For AsPdRh: ML-estimated Debye temperature θ_D ≈ 273 kelvin

For V0.05Ti0.95O2: ML-estimated bandgap ≈ 3.20 eV